rhombohedral SrMgO₂ [R3̄m, #166] / ML-HSE / refractive index 1.8
monoclinic AlGa₃H₆N₄O₇ [P2, #3] / ML-r²SCAN / refractive index 1.66
trigonal NaGeS₃ [P3̄1m, #162] / ML-HSE / refractive index 2.1
Lu2CuB4O10 [P21/c] / ML-r²SCAN and HSE06 / refractive index 1.9
monoclinic Mg₂Ag₃MoP₅O₁₉ [P2/c, #13] / ML-HSE / refractive index 1.8
monoclinic Cu₆Zn₃Sn₃Se₄S₈ [Cm, #8] / ML-r²SCANh, of the electrons alone, at long wavelengths / refractive index 2.9
monoclinic RaLi₂Mg₆Ge₇O₂₂ [C2/c, #15] / ML-r²SCAN / refractive index 1.8
ScO3 [P-421m] / ML-r²SCAN / refractive index 2.1
triclinic NiNb₂Te₂O₁₀ [P1̄, #2] / ML-HSE / refractive index 2.2
rhombohedral W₃SeO₁₂ [R3̄, #148] / ML-r²SCAN+U, of the electrons alone, at long wavelengths / refractive index 2.5
AcBiO3 [P63mc] / ML-HSE / refractive index 2.0
triclinic KHCrO₃ [P1̄, #2] / ML-HSE / refractive index 1.7